Machine-learning estimates, not calculations

CoSn(20-21)/Ti3O(10-10) was studied in ML-predicted r2SCAN+rVV10, where its W_sep equals 3.14 J m-2.
Within ML-predicted r2SCAN+rVV10, Pm-3m YbIn(110) on Fm-3m LaMg3(111) is found to have a W_sep of 1.81 J m-2.
LaTe(100)/K2PtS2(001) was studied in ML-predicted r2SCAN+rVV10 (remark: this method failed a lab check: work of separation), where its W_sep equals 0.26 J m-2.
Pnnm FeAs2(101) on Amm2 KNbO3(100) was studied in ML-predicted r2SCAN+rVV10, where its W_sep equals 0.43 J m-2.
LaH2(111)/GaAs(111)B was studied in ML-predicted r2SCAN+rVV10 (remark: this method failed a lab check: work of separation), where its W_sep equals 2 J m-2.
Cu(100)/NaBr(110) was studied in ML-predicted r2SCAN+rVV10 (remark: this method failed a lab check: work of separation), where its W_sep equals 0.52 J m-2.
Pnnm CrB4(101) on P63/mmc TaS2(0001) was studied in ML-predicted r2SCAN+rVV10, where its W_sep equals 1.61 J m-2.
Within ML-predicted r2SCAN+rVV10, LuMg(100)/Ca3Ti2O7(100) (remark: this method failed a lab check: work of separation) is found to have a W_sep of 2.56 J m-2.
Within ML-predicted r2SCAN+rVV10, Sm2O2Te(101)/MgAl2Se4(0001) is found to have a W_sep of 0.37 J m-2.
Within ML-predicted r2SCAN+rVV10, MoP2(111)/YbHg(111) is found to have a W_sep of 2.04 J m-2.
Within ML-predicted r2SCAN+rVV10, Fm-3m TiC(100) on I-42m V3S(110) is found to have a W_sep of 4.19 J m-2.
Within ML-predicted r2SCAN+rVV10, Ni3Si(110)/CsCuO(100) (remark: this method failed a lab check: work of separation) is found to have a W_sep of 1.67 J m-2.
Within ML-predicted r2SCAN+rVV10, CoSi(110)/Ni3B(011) is found to have a W_sep of 4.13 J m-2.
ε-GaSe(0001)/SmSI(0001) was studied in ML-predicted r2SCAN+rVV10, where its W_sep equals 0.18 J m-2.
Within ML-predicted r2SCAN+rVV10, the CoAl(110)–SnO2-terminated BaSnO3(001) interface (remark: this method failed a lab check: a work of adhesion's change between two substrates) is found to have a W_sep of 2.1 J m-2.
Within ML-predicted r2SCAN+rVV10, AuSn(0001)/TlSbTe2(0001) (remark: this method failed a lab check: work of separation) is found to have a W_sep of 0.7 J m-2.
Within ML-predicted r2SCAN+rVV10, Ba3GeO(010)/SrWO4(001) is found to have a W_sep of 0.85 J m-2.
Within ML-predicted r2SCAN+rVV10, Pnma Pt2Ge3(100) on I4/mmm Rb2HgO2(001) (remark: this method failed a lab check: work of separation) is found to have a W_sep of 0.48 J m-2.
Within ML-predicted r2SCAN+rVV10, ErSb(100)/rhombohedral Ga2O3(0001) (remark: this method failed a lab check: work of separation) is found to have a W_sep of 1.41 J m-2.
ZrSi(010)/NaAlF4(010) was studied in ML-predicted r2SCAN+rVV10 (remark: this method failed a lab check: work of separation), where its W_sep equals 0.25 J m-2.
Within ML-predicted r2SCAN+rVV10, Ba3P4(110)/PbBi2S4(001) is found to have a W_sep of 0.89 J m-2.
Within ML-predicted r2SCAN+rVV10, Ta4N5(100)/BaAgP(10-10) (remark: this method failed a lab check: work of separation) is found to have a W_sep of 1.02 J m-2.
Within ML-predicted r2SCAN+rVV10, YSb(100)/LaOF(100) (remark: this method failed a lab check: work of separation) is found to have a W_sep of 0.73 J m-2.
Within ML-predicted r2SCAN+rVV10, Ni(111) on CeO2(110) (fluorite structure) (remark: this method failed a lab check: a work of adhesion's change between two substrates) is found to have a W_sep of 1.65 J m-2.
Within ML-predicted r2SCAN+rVV10, LaGa2(10-11)/NbSe2(0001) is found to have a W_sep of 1.44 J m-2.
CuS(0001)/CaPtO3(010) was studied in ML-predicted r2SCAN+rVV10 (remark: this method failed a lab check: work of separation), where its W_sep equals 2.04 J m-2.
Within ML-predicted r2SCAN+rVV10, FePt(001)/LaCuO3(01-12) is found to have a W_sep of 5.17 J m-2.
Ti3Se4(10-10)/SmRh(110) was studied in ML-predicted r2SCAN+rVV10, where its W_sep equals 2.01 J m-2.
Within ML-predicted r2SCAN+rVV10, Imm2 SrSi6N8(010) on Fd-3m C(100) is found to have a W_sep of 3.52 J m-2.
Within ML-predicted r2SCAN+rVV10, RhSi(110)/Sc2S3(001) (remark: this method failed a lab check: work of separation) is found to have a W_sep of 0.93 J m-2.
Fm-3m HfB12(110) on F-43m ZnS(100) was studied in ML-predicted r2SCAN+rVV10 (remark: this method failed a lab check: work of separation), where its W_sep equals 1.94 J m-2.
cubic SrZrO3(110)/AgGaSe2(101) was studied in ML-predicted r2SCAN+rVV10, where its W_sep equals 0.88 J m-2.